Estimates, from a fitted model

Columns: ML-estimated longitudinal sound velocity v_L [m/s]; ML-estimated enthalpy of formation [eV/atom]; ML-estimated Young modulus [GPa]
Mg-Sc-Ir compound Mg0.38Sc0.62Ir2 is 4791, -0.57, 237
chromium sulfide (Cr3S) is 6098, -0.38, 197
potassium gadolinium hydride (KGdH4) is 4100, -0.52, 48.8
AuSiTb is 4218, -0.84, 133
LaSb0.7Bi0.3Te is 3726, -1.38, 80
Pt0.02V0.98Pd3 is 5104, -0.17, 212
ytterbium iridium boride (Yb2Ir15B9) (Cmce, no. 64) is 4904, -0.39, 259
lutetium nickel cobalt antimonide (LuNi0.81Co0.19Sb) is 4446, -0.87, 150
NiTe4H2Pb6O20 is 3899, -1.24, 84
neodymium technetium oxide (Nd3TcO8) is 5397, -3.05, 146
Zr-Mn-Au compound ZrMn5Au3 (P2_1/m, no. 11) is 4161, -0.27, 140
potassium gold europium sulfide (K2AuEuS4) is 3240, -1.27, 36.1
EuCd2Hg2Pd2Se7 is 3226, -0.68, 47.2
K3DyMn4AgP5 is 4633, -0.71, 74
Ti2SeO is 6151, -1.94, 177
Yb2GeO4 is 5069, -3.05, 139
InAs0.09P0.91 is 4791, -0.35, 83
zirconium silicide (Zr3Si) is 5606, -0.63, 166
Sr2GeH2O5 is 5005, -2.35, 80
LuNi0.99SbIr0.01 is 4452, -0.93, 151
Sr3Ir2S5O21 is 4277, -1.91, 66
KCd7Sb2P3 is 3400, -0.23, 44.2
YSbAu is 3814, -0.88, 104
Pt-Pd compound Pt0.9Pd0.1 is 4100, 0.01, 176
Hf3GeC2 (P6_3/mmc, no. 194) is 5426, -1.01, 305
La0.92Ni4Sb11.01Sn0.99 is 4302, -0.32, 117
Mg3As2Te6 is 3144, -0.55, 40.8
ClC5BrO5 is 3052, -0.47, 14.4
Ni-Cr compound Ni0.9Cr0.1 is 5901, -0.01, 236